Values estimated by a neural network for materials that may not exist.

| formula | symmetry | system | method | remark | result |
|---|---|---|---|---|---|
| hexagonal AgF₁₄Fe₃Mg₂ | P6₃/m | - | ML-r2SCAN+U | - | predicted energy gap 1.9 eV |
| tetragonal MgO₆Pa₂ | P4₂/mnm | (001)-oriented surface, from the bulk band edges | ML-HSE06 | - | ionization potential (IP) 6.4 eV |
| tetragonal Cl₂FIn | I4̄m2 | - | ML-r²SCAN | - | modulus of rigidity (G) 12 GPa |
| rhombohedral Mg₂V₂H₁₂C₄O₁₇ | R3m | - | ML-HSE06 | - | predicted energy gap 3.9 eV |
| BaRhZnSn2 | P3m1 | - | ML-r²SCAN | - | modulus of rigidity (G) 22 GPa |
| amorphous La–Y–Ti–O (23.5 at.% La, 11.8 at.% Y, 3.9 at.% Ti and 60.8 at.% O) | - | - | ML-r2SCAN+rVV10 | a learned potential made the glass | mass density ρ_m 5.7 g/cm3 |
| InGa7Al24N32 | Cm | (001) surface | ML-r²SCAN | - | surface energy per unit area 2.2 J/m² |
| orthorhombic MgNi₂Y₂ | Cmmm | - | ML-r2SCAN, quasi-harmonic to first order | - | average linear CTE at 300 K (r2SCAN) 13 ppm/K |
| CuZn (110) deposited on LiAlO₂ (100) | - | - | ML-r2SCAN+rVV10 | this method failed a lab check | interfacial cleavage energy 0.4 J/m² |
| amorphous Ga–Si–In–O (26.4 at.% Ga, 8.4 at.% Si, 3.4 at.% In and 61.7 at.% O) | - | - | ML-r²SCAN | a learned potential made the glass | ε(0) 10 |
| amorphous CuMo (atomic ratio Cu:Mo = 67:33) | - | - | ML-r²SCAN | a learned potential made the glass | formation energy E_f 0.3 eV/atom |
| rhombohedral CeFrTe₂ | R3̄m | (011̄5)-oriented surface | ML-r²SCAN | - | surface energy per unit area 0.3 J/m² |
| monoclinic PbRh₂Te₃ | P2₁/m | (100)-oriented surface | an ML model of the study of adsorption in HSE06 (starting from r2SCAN's structures) | - | HSE06-calculated sulfur adsorption energy ΔE_S 0.2 eV |
| cubic Co₂S₄Sn | Fd3̄m | - | ML-r2SCAN+U | - | modulus of rigidity (G) 30 GPa |
| monolayer Sb2Te3 on Td-MoTe2 | - | - | ML-r2SCAN+rVV10 with HSE06 band edges | this method failed a lab check | E_c − E_F at the interface 0.3 eV |
| ScH2 on InAlAs2(001) | - | - | ML-r2SCAN with HSE06 band edges | this method failed a lab check | E_c − E_F at the interface 0.3 eV |
| AuSn/Si (001) Schottky junction, with interfacial Zn | - | - | ML-r²SCAN | - | interface energy 0.7 J/m² |
| orthorhombic GePSc₂ | Cmcm | (023)-oriented surface | an ML model of the study of adsorption in HSE06 (starting from r2SCAN's structures) | - | HSE06-calculated sulfur adsorption energy ΔE_S -1.8 eV |
| CoFe2S4 | Fd-3m | (211) surface | ML-RPBE | - | sulfur adsorption energy calculated with the RPBE functional 0.2 eV |
| Fe (110) deposited on Sr-terminated SrZrO₃ (010) | - | - | ML-r2SCAN+rVV10 | this method failed a lab check | interfacial cleavage energy 1.3 J/m² |
| monoclinic BaCaN₄O₂W₂ | Pc | - | ML-r2SCANh | - | low-frequency dielectric constant 34 |
| Li2Sr2(SeO4)3 | I213 | - | ML-HSE06 | - | high-frequency dielectric constant ε_∞ 2.5 |
| monoclinic Na₄O₆ | Cc | - | ML-r²SCAN | - | average linear thermal expansion coefficient at 300 K 33 ppm/K |
| rhombohedral B₃Ga₃K₂Pt₂ | R3̄m | - | ML-DD-r2SCANH with spin-orbit coupling | - | predicted energy gap 0.5 eV |
| V2Cr5P3O25 | P42/mbc | - | ML-r2SCAN+U | - | modulus of rigidity (G) 39 GPa |
| amorphous Hf–Al–Sc–La–O–N (22 at.% Hf, 7.7 at.% Al, 3.7 at.% Sc, 3.3 at.% La, 57.6 at.% O and 5.7 at.% N) | - | - | ML-r2SCAN+rVV10 | a learned potential made the glass | mass density ρ_m 7.7 g/cm3 |
| tetragonal NbO₁₅Ru₇ | I4/mmm | - | ML-r²SCAN | without LO-TO splitting | maximum zone-center phonon frequency (no LO-TO splitting) 730 1/cm |
| W dissolved in Pd at 450 K | - | - | ML-r²SCAN | - | ΔG_seg (bulk → GB) -0.2 eV |
| amorphous La41Al30Ba29 oxynitride with 17% N | - | - | ML-r2SCAN+rVV10 | a learned potential made the glass | tensile modulus 67 GPa |
| orthorhombic AlCr₂Ge₃Ni₃ | Imm2 | - | ML-PBEsol | - | room-temperature resistivity 114 μΩ cm |
| amorphous Si–La–O (28.5 at.% Si, 5.8 at.% La and 65.7 at.% O) | - | - | ML-r²SCAN | a learned potential made the glass | energy of formation -3.0 eV/atom |
| Y8In2CoS17 | P4/mmm | - | ML-r2SCAN+rVV10 | - | bulk modulus K 76 GPa |